Surrogate-model predictions

compound & space group & case & theory & remark & result \\
\hline
polar orthorhombic HfO2 & - & Si on Hf's site next to interstitial Hf & surrogate HSE06 & shallow levels aren't counted & energy of the 0/-1 transition above the valence band top 4.96 eV \\
4H-SiC & - & As substituting for C adjacent to a single Mn interstitial & surrogate HSE06 & shallow levels aren't counted & ε(+2/+1) above the valence band maximum 1.66 eV \\
2H-MoS2 & - & Mo monovacancy in the first coordination shell of one Nb atom in place of a host Mo atom & estimated HSE06 & shallow levels aren't counted & ε(-2/-3) above the valence band maximum 1.21 eV \\
SiGe, ordered as zinc blende (the real alloy is random) & - & Li occupying one Si site in the first coordination shell of Ca at a site normally held by Ge & ML-HSE06 & shallow levels aren't counted & ε(-1/-2) above the valence band maximum 0.74 eV \\
fluorite CeO2 & - & Co_i interstitial next to an extra, interstitial copper atom & ML-estimated HSE06 & shallow levels aren't counted & transition level for +5/+4 relative to the VBM 1.14 eV \\
α-Al2O3 & R-3c & Fe substituting for Al with B substituting for Al as its nearest neighbour & ML-predicted HSE06 & shallow levels aren't counted & ε(+2/+1) above the valence band maximum 0.6 eV \\
rutile SnO2 & - & single Sn vacancy immediately neighbouring Ti at a site normally held by Sn & ML-estimated HSE06 & shallow levels aren't counted & 0/-1 charge-state transition energy above the VBM 1.81 eV \\
InGaZnO4 & P2/m & nearest-neighbor pair of a Zn_i interstitial and a N_O substitution, an ordered alloy & surrogate HSE06 & shallow levels aren't counted & transition level above valence band (+6/+2) 0.41 eV \\